# A fitted model's guesses for real and hypothetical materials (not calculations)

I4/mmm In(101) on Fm-3m LaN(100) by ML-r2SCAN+rVV10 with HSE06 band edges (remark: this method failed a lab check) → Schottky barrier to the conduction band -0.5 eV
Ti(10-10) on GaSb(110), coincidence cell 4 by ML-r2SCAN+rVV10 with HSE06 band edges (remark: this method failed a lab check) → Schottky barrier to the conduction band 0.4 eV
Mo5Si3(100) on K2PtS2(001) by ML-r2SCAN+rVV10 with HSE06 band edges (remark: this method failed a lab check) → Schottky barrier to the conduction band 0.4 eV
Fm-3m Ir2P(111) on R-3c GaBO3(10-14) by ML-r2SCAN+rVV10 with HSE06 band edges (remark: this method failed a lab check) → Schottky barrier to the conduction band 2.3 eV
Ba3SnO(110) on HfSiO4(101) by ML-r2SCAN+rVV10 with HSE06 band edges (remark: this method failed a lab check) → Schottky barrier to the conduction band 2.6 eV
VRh3(110) on LiI(110) by ML-r2SCAN+rVV10 with HSE06 band edges (remark: this method failed a lab check) → Schottky barrier to the conduction band 2.4 eV
Fm-3m TaN(100) on P-3m1 SrMg2As2(0001), fit 3 by ML-r2SCAN+rVV10 with HSE06 band edges (remark: this method failed a lab check) → Schottky barrier to the conduction band 0.4 eV
TiSi2(001) (Fddd) on BaCu2S2(101) by ML-r2SCAN+rVV10 with HSE06 band edges (remark: this method failed a lab check) → Schottky barrier to the conduction band 1.0 eV
TaN(10-10) (P-6m2) on BaGeO3(001) by ML-r2SCAN+rVV10 with HSE06 band edges (remark: this method failed a lab check) → Schottky barrier to the conduction band 1.2 eV
Fm-3m Al(100) on Fm-3m CaO(100) by ML-r2SCAN+rVV10 with HSE06 band edges (remark: this method failed a lab check) → Schottky barrier to the conduction band 1.7 eV
Fm-3m Au(100) on F-43m GaSb(100) by ML-r2SCAN+rVV10 with HSE06 band edges (remark: this method failed a lab check) → Schottky barrier to the conduction band 0.6 eV
Pm-3m ScAl3(111) on P3121 GaSbO4(0001) by ML-r2SCAN+rVV10 with HSE06 band edges (remark: this method failed a lab check) → Schottky barrier to the conduction band -0.1 eV